# A fitted model's guesses for materials that may not exist (not calculations)

When a (010) slab of orthorhombic Sc2NbC3 (Immm, #71) is calculated with ML-r2SCAN, the WF is 4.15 eV.
We ran ML-r2SCAN on a (101) slab of tetragonal Y5Al2Ni6Pd5 (I4/mmm, #139) and found that its WF is 3.53 eV.